These calculated values have been blurred a little, so none is exact

| crystal | system | functional | binding energy (positive if they attract) (Fermi level at mid-gap) [eV] |
|---|---|---|---|
| ferroelectric orthorhombic HfO2 | nearest-neighbor pair of a Zr atom occupying a Hf site and Ta replacing a Hf atom | approximate HSE06 | 0.05 |